an ML model of the study of a defect (r²SCAN, against HSE06's band edges) gives F_{S} in InZn₂CuS₄ in I4̄2m, tetragonal (remark: further charges may be stable) an E_form (mid-gap Fermi level, growth conditions favoring the defect) of 1.22 eV.

ML-r²SCAN+rVV10 with HSE06 band edges gives Si_{S} in AgRb₂CsS₂ in Pnnm, orthorhombic (at the chemical potential limit most favorable to the defect) (remark: further charges may be stable) a formation energy (E_F = E_g/2) of 4.60 eV.

ML-r²SCAN with HSE06 band edges gives Sb_{Sn} in SnGa₄S₇ in Pc, monoclinic (at the chemical potential limit most favorable to the defect) (remark: further charges may be stable) a formation energy (E_F = E_g/2) of 0.55 eV.

ML-r²SCAN+rVV10 with HSE06 band edges gives P on Te's site in MgCd3Te4 in P-43m (in the growth that favours it most) (remark: further charges may be stable) a formation energy (E_F = E_g/2) of 0.60 eV.

an ML model of the study of a defect (r²SCAN, against HSE06's band edges) gives Cuᵢ in ordered Hg₀.₇₅Cd₀.₂₅Se in Pmn2₁, orthorhombic (remark: further charges may be stable) an E_form (mid-gap Fermi level, growth conditions favoring the defect) of 0.04 eV.

ML-r²SCAN+rVV10 with HSE06 band edges predicts that I_{Te} in CdTe in F4̄3m, cubic (at the chemical potential limit most favorable to the defect) (remark: further charges may be stable) has a formation energy (E_F = E_g/2) of 0.07 eV.

ML-r²SCAN+rVV10 with HSE06 band edges predicts that Ru_{Mg} in MgTe in F4̄3m, cubic (at the chemical potential limit most favorable to the defect) (remark: further charges may be stable) has a formation energy (E_F = E_g/2) of 2.17 eV.

ML-r²SCAN+rVV10 with HSE06 band edges predicts that Li_{Mg} in ordered Mg₀.₂₅Hg₀.₂₅Cd₀.₅S in I4̄2m, tetragonal (at the chemical potential limit most favorable to the defect) (remark: further charges may be stable) has a formation energy (E_F = E_g/2) of 0.37 eV.

ML-r²SCAN with HSE06 band edges predicts that Ba vacancy in Ba4Si3O10 in Fmm2 (in the growth that favours it most) (remark: further charges may be stable) has a formation energy (E_F = E_g/2) of 0.18 eV.

an ML model of the study of a defect (r²SCAN+rVV10, against HSE06's band edges) gives Sb_{Se} in C₆H₄B₂N₂SeCl₆ in C2/c, monoclinic (remark: further charges may be stable) an E_form (mid-gap Fermi level, growth conditions favoring the defect) of 2.09 eV.

ML-r²SCAN+rVV10 with HSE06 band edges predicts that Na on Cu's site in NaCuS in Pnma (in the growth that favours it most) (remark: further charges may be stable) has a formation energy (E_F = E_g/2) of 0.65 eV.

ML-r²SCAN+rVV10 with HSE06 band edges gives Oᵢ in As₆Se₂SO₂₁ in Cmcm, orthorhombic (at the chemical potential limit most favorable to the defect) (remark: further charges may be stable) a formation energy (E_F = E_g/2) of 1.92 eV.

an ML model of the study of a defect (r²SCAN, against HSE06's band edges) predicts that V_{Na} in ordered NaTa₀.₅Nb₀.₅O₃ in R3, rhombohedral (remark: further charges may be stable) has an E_form (mid-gap Fermi level, growth conditions favoring the defect) of 0.58 eV.

ML-r²SCAN with HSE06 band edges predicts that Cl on O's site in MgGa2O4 in Fd-3m (in the growth that favours it most) (remark: further charges may be stable) has a formation energy (E_F = E_g/2) of 0.88 eV.

ML-r²SCAN+rVV10 with HSE06 band edges gives Cr_{Ni} in Ni₃Cs₂S₄ in P6₃/mmc, hexagonal (at the chemical potential limit most favorable to the defect) (remark: further charges may be stable) a formation energy (E_F = E_g/2) of 1.65 eV.

ML-r²SCAN+rVV10 with HSE06 band edges gives F_{Te} in NbCu₃Te₄ in P4̄3m, cubic (at the chemical potential limit most favorable to the defect) (remark: further charges may be stable) a formation energy (E_F = E_g/2) of 2.25 eV.